Estimated by a model fitted to DFT

Q: What does estimated r2SCAN+rVV10 give for CdCl₂(0001) (R-3m) grown on BaMg₂As₂(0001) (P-3m1)?
A: The work of separation is 0.23 J/m².

Task: estimate the estimated r2SCAN+rVV10 result for Fm-3m PtIn2(111) on Pm-3m ScRh3(110).
Answer: work of separation 3.17 J/m²